Machine-learning estimates, not calculations

Within estimated r2SCAN meta-GGA, B migration by the vacancy mechanism in CoSi2 (space group Fm-3m) (fluorite-type, on Co's site, paired with a vacancy of Co) is found to have a migration barrier of 2.6 eV.
Within ML-HSE06 hybrid DFT, Ga_{i} diffusion in fluorite-type calcium difluoride (3+ charge state) is found to have a migration barrier of 1.89 eV.
Within surrogate HSE06 hybrid DFT, interstitial vanadium diffusion in 4H-carborundum (2+ charge state) is found to have a migration barrier of 2.93 eV.
Br migration by the interstitial mechanism in SnO (space group P4/nmm) (tetragonal, charge +1) was studied in ML-r2SCAN meta-GGA, where its migration barrier equals 0.8 eV.
S_{i} diffusion in ordered zinc-blende Si0.5Ge0.5 (2+ charge state) was studied in surrogate r2SCAN meta-GGA, where its migration barrier equals 1.24 eV.
Within estimated r2SCAN meta-GGA, Pt_{i} diffusion in wurtzite zinc monoxide (2+ charge state) is found to have a migration barrier of 1.23 eV.
Within surrogate HSE06 hybrid DFT, diffusion of the N_{S}-V_{S} complex in zinc-blende ZnS (neutral charge state) is found to have a migration barrier of 2.51 eV.
Co migration by the interstitial mechanism in LaAlO3 (space group R-3c) (rhombohedral, charge +2) was studied in ML-r2SCAN meta-GGA, where its migration barrier equals 2.42 eV.
Within surrogate HSE06 hybrid DFT, Nb_{i} diffusion in bixbyite scandium sesquioxide (5+ charge state) is found to have a migration barrier of 2.41 eV.
Ta migration by the interstitial mechanism in Y3Al5O12 (space group Ia-3d) (garnet, charge +1) was studied in ML-estimated r2SCAN meta-GGA, where its migration barrier equals 1.02 eV.
Sb_{i} diffusion in rhombohedral lithium metatantalate (3+ charge state) was studied in estimated HSE06 hybrid DFT, where its migration barrier equals 2.09 eV.
Within estimated r2SCAN meta-GGA, Re migration by the interstitial mechanism in AlN (space group P63mc) (wurtzite, charge 0) is found to have a migration barrier of 1.83 eV.
Within estimated r2SCAN meta-GGA, Cr migration by the interstitial mechanism in Ga2O3 (space group C2/m) (β-phase, charge +4) is found to have a migration barrier of 1.14 eV.